Estimates for ideal, clean interfaces

Compound  Theory  Remark  Work of separation W_sep [J m⁻²]
cubic MgPd(100)/cubic cesium hexafluorogermanate (111) stack  ML-r2SCAN+rVV10  this method failed a lab check: work of separation  0.34
tetragonal zirconia(100)/paraelectric barium aluminate (0001) stack  ML-r2SCAN+rVV10  -  2.08
cubic calcium sulfide (100)/orthorhombic lead zirconate (001) stack  ML-r2SCAN+rVV10  -  1.65
cubic dititanium carbide (110)/tetragonal zirconia(001) stack  ML-r2SCAN+rVV10  this method failed a lab check: work of separation  2.26